Estimated by a model fitted to DFT

{"formula": "orthorhombic nickel monosilicide (001) on top of tetragonal barium trisulfide (100)", "xc": "estimated r2SCAN+rVV10", "remark": "this method failed a lab check: work of separation", "work of separation [J/m^2]": 1.22}
{"formula": "cubic TiRu (110) on top of orthorhombic Pb2OClF (111)", "xc": "estimated r2SCAN+rVV10", "remark": "this method failed a lab check: work of separation", "work of separation [J/m^2]": 2.08}
{"formula": "cubic cesium lead chloride (100) on top of tetragonal strontium molybdate (001)", "xc": "estimated r2SCAN+rVV10", "work of separation [J/m^2]": 0.59}
{"formula": "cubic LuMg (100) on top of zircon-type hafnium silicate (101)", "xc": "estimated r2SCAN+rVV10", "remark": "this method failed a lab check: work of separation", "work of separation [J/m^2]": 2.28}
{"formula": "Fm-3m PaN(100) on Im-3m Ir3Ge7(100)", "xc": "estimated r2SCAN+rVV10", "work of separation [J/m^2]": 2.57}
{"formula": "I4/mcm CuAl2(101) on Cmce CoGe2(111)", "xc": "estimated r2SCAN+rVV10", "work of separation [J/m^2]": 2.18}
{"formula": "fcc nickel (110) on top of tetragonal bismuth oxytelluride (103)", "xc": "estimated r2SCAN+rVV10", "remark": "this method failed a lab check: work of separation", "work of separation [J/m^2]": 2}
{"formula": "P63/mmc Ru(10-10) on Cmcm NiB(111)", "xc": "estimated r2SCAN+rVV10", "work of separation [J/m^2]": 4.57}
{"formula": "tetragonal ditantalum boride (211) on top of cubic ErNiSb (110)", "xc": "estimated r2SCAN+rVV10", "remark": "this method failed a lab check: work of separation", "work of separation [J/m^2]": 2.98}
{"formula": "orthorhombic platinum monogermanide (001) on top of orthorhombic dinickel germanide (100)", "xc": "estimated r2SCAN+rVV10", "work of separation [J/m^2]": 2.24}
{"formula": "tetragonal ditungsten boride (101) on top of hexagonal niobium gallium carbide (0001)", "xc": "estimated r2SCAN+rVV10", "work of separation [J/m^2]": 5.6}
{"formula": "tetragonal Rb2CaH4 (001) on top of zinc-blende aluminum antimonide (100)", "xc": "estimated r2SCAN+rVV10", "work of separation [J/m^2]": 0.62}
{"formula": "tetragonal niobium arsenide (001) on top of orthorhombic Bi2GeO5 (100)", "xc": "estimated r2SCAN+rVV10", "remark": "this method failed a lab check: work of separation", "work of separation [J/m^2]": 3.43}
{"formula": "cubic iridium triphosphide (100) on top of orthorhombic Rb2Se3 (010)", "xc": "estimated r2SCAN+rVV10", "work of separation [J/m^2]": 0.6}
{"formula": "orthorhombic scandium digermanide (021) on top of B2 TbMg (100)", "xc": "estimated r2SCAN+rVV10", "work of separation [J/m^2]": 2.71}
{"formula": "P6/mmm LaCu2(10-10) on P63/mmc AuSn(0001)", "xc": "estimated r2SCAN+rVV10", "work of separation [J/m^2]": 3.09}
{"formula": "fcc thorium (100) on top of cubic tantalum carbide (100)", "xc": "estimated r2SCAN+rVV10", "work of separation [J/m^2]": 2.68}
{"formula": "hexagonal tungsten carbide (10-11) on top of tantalum nitride (10-11) [P-6m2]", "xc": "estimated r2SCAN+rVV10", "work of separation [J/m^2]": 6.69}
{"formula": "B2 HoMg (100) on top of hexagonal Zr5Si3 (10-10)", "xc": "estimated r2SCAN+rVV10", "work of separation [J/m^2]": 2.8}
{"formula": "Fm-3m ThSe(100) on Fm-3m NbC(100)", "xc": "estimated r2SCAN+rVV10", "work of separation [J/m^2]": 1.54}
{"formula": "P63/mmc V2AlC(0001) on P-3m1 HfSe2(0001)", "xc": "estimated r2SCAN+rVV10", "remark": "this method failed a lab check: work of separation", "work of separation [J/m^2]": 1.68}
{"formula": "cubic LaCd (100) on top of Ruddlesden-Popper Ba2ZrS4 (001)", "xc": "estimated r2SCAN+rVV10", "remark": "this method failed a lab check: work of separation", "work of separation [J/m^2]": 1.13}
{"formula": "Pt3Sn (111) on orthorhombic perovskite-structured calcium stannate (001)", "xc": "estimated r2SCAN+rVV10", "remark": "this method failed a lab check: a work of adhesion's change between two substrates", "work of separation [J/m^2]": 1.38}
{"formula": "hexagonal niobium gallium carbide (0001) on top of tetragonal TiGa3 (101)", "xc": "estimated r2SCAN+rVV10", "work of separation [J/m^2]": 3.71}
{"formula": "trigonal platinum diselenide (0001) on top of tetragonal lithium cyanamide (101)", "xc": "estimated r2SCAN+rVV10", "remark": "this method failed a lab check: work of separation", "work of separation [J/m^2]": 0.31}
{"formula": "cubic ZrRh3 (100) on top of hexagonal cobalt (10-10)", "xc": "estimated r2SCAN+rVV10", "work of separation [J/m^2]": 4.32}
{"formula": "hexagonal lithium peroxide (0001) on top of orthorhombic strontium carbonate (001)", "xc": "estimated r2SCAN+rVV10", "work of separation [J/m^2]": 1.53}
{"formula": "C2/c Cu6Sn5(001) on P-6m2 ZrTe(10-10)", "xc": "estimated r2SCAN+rVV10", "work of separation [J/m^2]": 0.8}
{"formula": "MAX-phase Ti2GaN (0001) on top of hexagonal Nb5N6 (0001)", "xc": "estimated r2SCAN+rVV10", "work of separation [J/m^2]": 2.3}
{"formula": "P-3m1 TiSe2(0001) on Fddd TiSi2(111)", "xc": "estimated r2SCAN+rVV10", "work of separation [J/m^2]": 0.51}
{"formula": "β′-TaRu (110) on top of fcc rhodium (111)", "xc": "estimated r2SCAN+rVV10", "work of separation [J/m^2]": 5.81}
{"formula": "hexagonal cobalt (10-10) on top of C15 MgCu2 (100)", "xc": "estimated r2SCAN+rVV10", "work of separation [J/m^2]": 2.97}